Neural-network predictions for possibly hypothetical materials.

Q: What does ML-r²SCAN+U give for Cu3GeSn2O9 in P-1?
A: The magnetisation μ$_{0M}$ is 0.002 T.

Q: What does ML-r²SCAN give for Au$_9$CuPt$_{10}$Sb$_3$ in C2?
A: The T$_{Debye}$ is 169 K.

Q: What does ML-r²SCAN give for GeHf$_6$ in C2/m?
A: The density is 12.8 g/cc.

Task: estimate the ML-r²SCAN result for Ag$_2$CoSn$_3$Te$_8$ in C2/c.
Answer: formation energy E$_f$ calculated with spin–orbit coupling (SOC) -0.14 eV per atom